Neural-network predictions for materials that may not exist

Crystal	Method	Remark	Estimated Tauc-plot optical bandgap [eV]
Sn0.47Zn0.41W0.12O1.71 glass	ML-r²SCAN with HSE06's shift	a learned potential made the glass; this method failed a lab check	3.00